Estimates for ideal, clean interfaces

## Nb2C (0001)–Ce (111) interface
ML-r2SCAN+rVV10 results
remark: this method has passed no lab check, and failed one on pairs that react
work of interfacial separation per unit area: 3.35 J/m^2